Estimates, from a fitted model

# ML-estimated a-axis lattice constant [Å]; ML-estimated θ_D [K]
P4/mmm Cd2MnAlSe0.6O4.9 7.35, 361
P42/mnm Lu2Cr14O 7.48, 415
Pm-3n Na4Rh23 5.238, 410
trigonal Cs$_{2}$CeN$_{6}$O$_{18}$ (P$\bar{3}$, #147) 9.43, 207
hexagonal Al$_{2}$Cu$_{5}$C (P6$_{3}$/mmc, #194) 4.870, 340
cubic Ti$_{4}$AlCoO$_{8}$ (Fd$\bar{3}$m, #227) 8.67, 645
tetragonal La$_{5}$Zn$_{2}$Ge (I4/mcm, #140) 8.94, 177
tetragonal La$_{2}$O$_{3}$Ni$_{1.94}$Zn$_{0.06}$Se$_{2}$ (I4/mmm, #139) 4.018, 279